AlSb–Al0.75Ga0.25As0.1875Sb0.8125 heterointerface on GaSb(001) by ML-HSE06 with spin–orbit coupling (remark: this method failed a lab check) → barrier height for holes going from the first layer to the second layer -0.04 eV
InAs0.125P0.875/In0.3125Al0.6875As0.8125Sb0.1875 on InAs0.9375Sb0.0625(001) by ML-HSE06 with spin–orbit coupling (remark: this method failed a lab check) → barrier height for holes going from the first layer to the second layer -0.22 eV
InxGa1−xAs (x = 0.5)–In0.1875Al0.8125As0.25Sb0.75 heterointerface on InP(001) by ML-HSE06 with spin–orbit coupling (remark: this method failed a lab check) → barrier height for holes going from the first layer to the second layer -0.38 eV
In0.25Ga0.75As0.625Sb0.375–GaSb heterointerface on InAs0.5P0.5(001) by ML-HSE06 with spin–orbit coupling (remark: this method failed a lab check) → barrier height for holes going from the first layer to the second layer -0.35 eV
InP–AlAs1−xSbx (x = 0.25) heterointerface on GaAs(001) by ML-HSE06 with spin–orbit coupling (remark: this method failed a lab check) → barrier height for holes going from the first layer to the second layer -0.27 eV
AlAs1−xPx (x = 0.125)–GaAs1−xPx (x = 0.6875) heterointerface on GaAs(001) by ML-HSE06 with spin–orbit coupling (remark: this method failed a lab check) → barrier height for holes going from the first layer to the second layer -0.45 eV
Ge–AlAs1−xSbx (x = 0.0625) heterointerface on GaSb(001) by ML-HSE06 with spin–orbit coupling (remark: this method failed a lab check) → barrier height for holes going from the first layer to the second layer 0.93 eV
AlAs1−xPx (x = 0.125)–In0.875Ga0.125As0.6875P0.3125 heterointerface on InP(001) by ML-HSE06 with spin–orbit coupling (remark: this method failed a lab check) → barrier height for holes going from the first layer to the second layer -0.35 eV
CdSe–AlxGa1−xSb (x = 0.5625) heterointerface on GaAs(001) by ML-HSE06 with spin–orbit coupling (remark: this method failed a lab check) → barrier height for holes going from the first layer to the second layer -1.52 eV
Al0.6875Ga0.3125As0.125P0.875/In0.25Al0.75As0.5Sb0.5 on In0.0625Al0.9375P(001) by ML-HSE06 with spin–orbit coupling (remark: this method failed a lab check) → barrier height for holes going from the first layer to the second layer -1.35 eV
InAs1−xPx (x = 0.375)–In0.3125Al0.6875As0.125P0.875 heterointerface on Al0.1875Ga0.8125P(001) by ML-HSE06 with spin–orbit coupling (remark: this method failed a lab check) → barrier height for holes going from the first layer to the second layer 0.95 eV
AlxGa1−xSb (x = 0.3125)–GaSb heterointerface on AlP0.125Sb0.875(001) by ML-HSE06 with spin–orbit coupling (remark: this method failed a lab check) → barrier height for holes going from the first layer to the second layer -0.14 eV